{"compound": "Sc5Si3/H-terminated diamond (001) interface", "method": "ML-DFT (r2SCAN)", "interface energy [J/m²]": 1.76}
{"compound": "Ni3Ge on diamond(111)", "method": "ML-DFT (r2SCAN)", "interface energy [J/m²]": 3.40}
{"compound": "MgRh/CdS (0001) interface", "method": "ML-DFT (r2SCAN)", "interface energy [J/m²]": -0.12}
{"compound": "NbGa3/BP (110) interface", "method": "ML-DFT (r2SCAN)", "interface energy [J/m²]": 1.83}
{"compound": "Nb2Se3/In2AsP (001) interface", "method": "ML-DFT (r2SCAN)", "interface energy [J/m²]": 0.70}
{"compound": "PdCu3 on 6H-SiC(0001)", "method": "ML-DFT (r2SCAN)", "interface energy [J/m²]": 1.30}
{"compound": "TiNi/CdS (0001) interface", "method": "ML-DFT (r2SCAN)", "interface energy [J/m²]": -0.79}
{"compound": "ErGa2/GaN (000-1) interface", "method": "ML-DFT (r2SCAN)", "interface energy [J/m²]": 0.93}
{"compound": "TaMoN on Ga2AsP(001)", "method": "ML-DFT (r2SCAN)", "interface energy [J/m²]": 0.47}
{"compound": "OsB2/GaN (000-1) interface", "method": "ML-DFT (r2SCAN)", "interface energy [J/m²]": 2.10}
{"compound": "PdCu on Si(111), with segregated F", "method": "ML-DFT (r2SCAN)", "interface energy [J/m²]": -1.74}
{"compound": "ZrB2/AlGaAs2 (001) interface", "method": "ML-DFT (r2SCAN)", "interface energy [J/m²]": 1.58}
{"compound": "Ni3B/6H-SiC (0001) interface", "method": "ML-DFT (r2SCAN)", "interface energy [J/m²]": 1.48}
{"compound": "Pd3P/InAs (001) interface", "method": "ML-DFT (r2SCAN)", "interface energy [J/m²]": 0.56}
{"compound": "Gd3Si5/GaAs (110) interface", "method": "ML-DFT (r2SCAN)", "interface energy [J/m²]": -0.19}
{"compound": "TiIr on CdSe(10-10)", "method": "ML-DFT (r2SCAN)", "interface energy [J/m²]": 0.39}